Surrogate-model predictions

| compound | method | work of separation [J/m²] |
|---|---|---|
| trigonal Ta$_2$C(10-10) grown on cubic Au(111) | estimated r²SCAN+rVV10 | 4.4 |
| Pm-3m TiTc(110) on Pm-3m VTc(110) | estimated r²SCAN+rVV10 | 6.54 |
| orthorhombic TaNi$_3$(010) grown on tetragonal Ta$_3$B$_2$(110) | estimated r²SCAN+rVV10 | 5.37 |
| tetragonal Cu$_2$ZnGeSe$_4$(001) grown on rhombohedral La$_4$Ti$_3$O$_{12}$(10-14) | estimated r²SCAN+rVV10 | 0.82 |